Compound & Space group & System & Method & Formation energy [eV] \\
\hline
S12 Si3 Tb4 & P2$_1$/c & V$_{S}^{×}$ center, at the S-rich extreme & ML-r2SCAN & 2.42 \\